Output of a DFT surrogate for real and hypothetical materials (not first-principles results).

formula & space group & theory & remark & result \\
\hline
(10$\bar{1}$4) BaCO$_3$ surface & #167 & ML-r²SCAN & - & ionization potential (IP) 5.21 eV \\
Se(10$\bar{1}$0) [P3$_1$21] on a Sb$_2$Te$_3$(0001) [R$\bar{3}$m] substrate & - & ML-r2SCAN+rVV10 & this method failed a lab check & work of separation 0.27 J/m^2 \\